Hf2GeN4 in P4122 by ML-r²SCAN → vibrational free energy at 100 K 69.4 meV/atom
Ag3RuF7 in Cm by ML-r²SCAN → αel 16.9 Å³ per formula unit
TiNi4Rh in F-43m by ML-r²SCAN → ε2^inter(2 eV) 28.8
GeAu2ZrTe4 in I222 by ML-r2SCAN+rVV10 → cohesive energy with SOC 3.65 eV atom⁻¹
TeRh2As in P-31c by ML-r²SCAN → reflectance at the dip 45.0 %
ReCaAcO6 in P312 by ML-r²SCAN → energy separation between the two lowest conduction bands 0.57 eV
In2Ba2O5 in Ima2 by ML-r²SCAN → highest thickness coupling coefficient k_t² 1.25 %
Mn2Na3F7 in C2 by ML-HSE → Δn 0.005